Values estimated by a neural network for possibly hypothetical materials

With ML-r2SCAN+rVV10, we obtain for a film of W(110) on WO3(010) (monoclinic tungsten trioxide type) (remark: this method failed a lab check) a reversible work per unit area to separate the interface into two free surfaces of 1.76 J/m².
Calculations on GaAs0.3125Sb0.6875/In0.75Ga0.25As on GaSb(110) with ML-HSE06+SOC (remark: this method failed a lab check) yield a valence band step from In0.75Ga0.25As to GaAs0.3125Sb0.6875 of 0.45 eV.
Calculations on amorphous SiO2/HfO2 with an oxide layer of 75% Sn and 25% Dy with ML-r2SCAN (remark: a learned potential made the glass; this method failed a lab check; the HfO2 is largely crystalline) yield a ΔVT of -0.101 V.
Calculations on CaPdAgAu [I-4m2] with ML-r2SCAN yield an intraband plasma frequency of 5.44 eV.
Calculations on Ag2CdZnCl4 [I-42m, No. 121] with ML-r2SCAN yield a heat of formation of -0.82 eV/atom.
With ML-r2SCAN, we obtain for Ta and Zn on each other's sites in ZnTa2(As2O7)3 [P21/c] (charge: 0) a formation energy of a close antisite pair of 1.32 eV.
With ML-r2SCAN, we obtain for the (112) surface of BaMgIn3 [I-4m2] a WF of 3.61 eV.
Calculations on an orthorhombic RuP2(010)/trigonal ZrS2(0001) junction with ML-r2SCAN+rVV10 with HSE06 band edges yield a valence band step from ZrS2 to RuP2 of 0.28 eV.
With ML-r2SCAN, we obtain for a (201)-oriented Y3Pd surface [Pnma, No. 62] a WF of 3.23 eV.
Calculations on a-Hf35Ag20Te45 with ML-r2SCAN with HSE06's shift (remark: a learned potential made the glass; this method failed a lab check) yield a predicted Tauc bandgap Eg of 1.66 eV.
With ML-r2SCAN with HSE06 band edges, we obtain for F replacing S in AgCuCdSiS4 [I-4, No. 82] (growth conditions giving the lowest defect formation energy) (remark: further charges may be stable) a formation energy with the Fermi level at midgap of 1.30 eV.
With ML-r2SCAN+rVV10 with HSE06 band edges, we obtain for a film of Os(0001) on CaWO4(001) (scheelite type) an n-type barrier height of 1.57 eV.
Calculations on a (001)-oriented Ca3Hf2Sn4 surface [C2/m, No. 12] with ML-r2SCAN yield a WF of 3.53 eV.
Calculations on a (010)-oriented CuVF4 surface [P21/c, No. 14] with ML-r2SCAN+U+rVV10 yield an E_surf of 0.61 J/m².
With ML-r2SCAN, we obtain for La3In2 [Immm, No. 71] a heat of formation of -0.53 eV/atom.
With ML-r2SCAN+rVV10, we obtain for amorphous 27.2B2O3-19.9Al2O3-27.9TiO2-25SiO2 (mol%) (remark: a learned potential made the glass) a density of 2.58 g cm⁻³.